Surrogate-model predictions

formula; theory; remark; work of separation [J/m²]
Cu(111)/TlI(010) junction; estimated r²SCAN+rVV10; this method failed a lab check: work of separation; 0.79
KF(100)/LaOCl(001) junction; estimated r²SCAN+rVV10; -; 0.2
Ba₂PdF₆(100)/RuAs₂(101) junction; estimated r²SCAN+rVV10; -; 0.91
TmMg(100)/BaI₂(001) junction; estimated r²SCAN+rVV10; this method failed a lab check: work of separation; 0.78
Au(111)/Cs₂GeF₆(111) junction; estimated r²SCAN+rVV10; this method failed a lab check: work of separation; 0.27
VH₂(111)/CoGe(001) junction; estimated r²SCAN+rVV10; -; 2.93
VTc(111)/PdCoO₂(0001) junction; estimated r²SCAN+rVV10; -; 5.33
MgPd(111)/YOF(0001) junction; estimated r²SCAN+rVV10; this method failed a lab check: work of separation; 0.55